Estimates for ideal, clean interfaces

Formula, Theory, Remark, Ideal work of separation [J/m²]
cubic LaMg3(100)/tetragonal LaOCl(001) interface, surrogate r2SCAN+rVV10, this method failed a lab check: work of separation, 0.4
cubic KCl(110)/cubic GaSb(110) interface, surrogate r2SCAN+rVV10, -, 0.45
cubic Pt(110)/cubic Au(100) interface, surrogate r2SCAN+rVV10, -, 2.98
P6422 TaSi2(0001) on F-43m CuI(110), surrogate r2SCAN+rVV10, this method failed a lab check: work of separation, 1.29
tetragonal Nb5Se4(100)/hexagonal Nb5N6(10-10) interface, surrogate r2SCAN+rVV10, -, 1.37
tetragonal Zr3Te(110)/orthorhombic Pd2B(101) interface, surrogate r2SCAN+rVV10, -, 4.28
trigonal PtSe2(0001)/orthorhombic HfSi(001) interface, surrogate r2SCAN+rVV10, -, 1.03
orthorhombic Cr3C(001)/orthorhombic Rb2P3(111) interface, surrogate r2SCAN+rVV10, this method failed a lab check: work of separation, 1.94
orthorhombic Nb3B4(101)/tetragonal SnO2(100) interface, surrogate r2SCAN+rVV10, this method failed a lab check: work of separation, 3.3
Pm-3n V3Sb(100) on P-62m Pt2Ge(10-10), surrogate r2SCAN+rVV10, -, 4.23
Sn(100) in contact with ilmenite-type ZnTiO3(0001), surrogate r2SCAN+rVV10, this method failed a lab check: a work of adhesion's change between two substrates, 0.62
Fm-3m Cs2SnCl6(111) on Cmc21 Ag2GeS3(100), surrogate r2SCAN+rVV10, -, 0.24
K(110) on NiSi2(110) (fluorite structure), surrogate r2SCAN+rVV10, "this method has passed no lab check, and failed one on pairs that react", 1.15
tetragonal In(101)/trigonal GeO2(10-10) interface, surrogate r2SCAN+rVV10, this method failed a lab check: work of separation, 1.78
Ca(111) in contact with rhombohedral trifluoride-type AlF3(10−10), surrogate r2SCAN+rVV10, this method failed a lab check: a work of adhesion's change between two substrates, 1.76
cubic Cu(110)/cubic YB12(110) interface, surrogate r2SCAN+rVV10, -, 3.29